Surrogate-model predictions

{"formula": "Hf2Si (101) grown on Rb2P3 (111)", "xc": "ML-predicted r2SCAN+rVV10", "remark": "this method failed a lab check: work of separation", "work of separation [J m-2]": 1.31}
{"formula": "ScRh3 (111) grown on VN (100)", "xc": "ML-predicted r2SCAN+rVV10", "work of separation [J m-2]": 2.66}
{"formula": "Ta3Al2C (100) grown on Y2C (10-14)", "xc": "ML-predicted r2SCAN+rVV10", "work of separation [J m-2]": 2.96}
{"formula": "Nb4AlC3 (0001) grown on Pd2Si (11-21)", "xc": "ML-predicted r2SCAN+rVV10", "work of separation [J m-2]": 3.95}
{"formula": "C2/m TaAs2(20-1) on P63mc CdS(10-10)", "xc": "ML-predicted r2SCAN+rVV10", "remark": "this method failed a lab check: work of separation", "work of separation [J m-2]": 0.82}
{"formula": "Fm-3m Al(110) on P-3m1 Rb2PtC2(10-10)", "xc": "ML-predicted r2SCAN+rVV10", "remark": "this method failed a lab check: work of separation", "work of separation [J m-2]": 0.34}
{"formula": "MgS (100) grown on Sr2GeSe4 (100)", "xc": "ML-predicted r2SCAN+rVV10", "work of separation [J m-2]": 0.37}
{"formula": "film of Fe (110) on K-terminated KMgF3 (001) (cubic perovskite type)", "xc": "ML-predicted r2SCAN+rVV10", "remark": "this method failed a lab check: a work of adhesion's change between two substrates", "work of separation [J m-2]": 0.27}
{"formula": "YB6 (111) grown on K2SiF6 (111)", "xc": "ML-predicted r2SCAN+rVV10", "remark": "this method failed a lab check: work of separation", "work of separation [J m-2]": 0.41}
{"formula": "InGaP2 (001) [zincblende (100)] grown on monoclinic Al2O3 (100)", "xc": "ML-predicted r2SCAN+rVV10", "work of separation [J m-2]": 0.54}
{"formula": "Mo3Ga (100) grown on ScN (100)", "xc": "ML-predicted r2SCAN+rVV10", "remark": "this method failed a lab check: work of separation", "work of separation [J m-2]": 2.11}
{"formula": "MgAl2O4 (111) grown on MgGeN2 (010)", "xc": "ML-predicted r2SCAN+rVV10", "work of separation [J m-2]": 2.33}
{"formula": "Hf(0001) on Ni2Si(100) (Co2Si structure)", "xc": "ML-predicted r2SCAN+rVV10", "remark": "this method has passed no lab check, and failed one on pairs that react", "work of separation [J m-2]": 4.28}
{"formula": "V2AlC (10-10) grown on TiRu (100)", "xc": "ML-predicted r2SCAN+rVV10", "work of separation [J m-2]": 3.01}
{"formula": "Mo3Te4 (10-11) grown on V3Sn (100)", "xc": "ML-predicted r2SCAN+rVV10", "work of separation [J m-2]": 2.15}
{"formula": "PaIr3 (111) grown on SrCl2 (111)", "xc": "ML-predicted r2SCAN+rVV10", "remark": "this method failed a lab check: work of separation", "work of separation [J m-2]": 0.7}
{"formula": "Ni3Se2 (10-11) grown on CdAs2 (110)", "xc": "ML-predicted r2SCAN+rVV10", "remark": "this method failed a lab check: work of separation", "work of separation [J m-2]": 0.74}
{"formula": "Fm-3m Cu(100) on Pnma BaBr2(101)", "xc": "ML-predicted r2SCAN+rVV10", "remark": "this method failed a lab check: work of separation", "work of separation [J m-2]": 0.46}
{"formula": "Na3OCl (110) grown on LaGaO3 (001)", "xc": "ML-predicted r2SCAN+rVV10", "work of separation [J m-2]": 0.79}
{"formula": "Fd-3m LaRh2(111) on I4/mcm Hf2Ge(112)", "xc": "ML-predicted r2SCAN+rVV10", "work of separation [J m-2]": 3.93}
{"formula": "Cu3Sn (100) grown on SnSe (100) (Pnma)", "xc": "ML-predicted r2SCAN+rVV10", "remark": "this method failed a lab check: work of separation", "work of separation [J m-2]": 0.67}
{"formula": "Ti3SiC2 (0001) grown on NdTe (100)", "xc": "ML-predicted r2SCAN+rVV10", "work of separation [J m-2]": 2.14}
{"formula": "TbHg (100) grown on TiAl3 (112)", "xc": "ML-predicted r2SCAN+rVV10", "work of separation [J m-2]": 2.63}
{"formula": "Cs2TeBr6 (100) grown on GaP (100)", "xc": "ML-predicted r2SCAN+rVV10", "work of separation [J m-2]": 0.25}